ML estimates (not simulated directly):

| Compound | Symmetry | Method | V/N [Å³ per atom] |
|---|---|---|---|
| K2Ag7SnCl27 | P-1 | ML-r²SCAN+rVV10 | 25.9 |